Estimates, from a fitted model

Columns: ML-estimated enthalpy of formation [eV/atom]; ML-estimated Debye temperature [K]
TaCo2Ge = -0.39, 330
Li2H2S0.6Te0.4O5 = -1.72, 408
ZnAgSeO4F = -1.19, 265
KTlH4 = -0.06, 163
BiSeCl = -0.67, 149
InGe2 = 0.05, 204
Mg2C = -0.06, 795
Ge2Li = -0.19, 319
ErCd2 = -0.37, 217
RbBrCl2 = -1.22, 131
GdNb = 0.00, 208
SiTa2 = -0.54, 388
Ge2Ru = -0.27, 444
Mg2Ir3 = -0.30, 294
Gd2SiO5 = -3.66, 408
RhC2 = 0.32, 535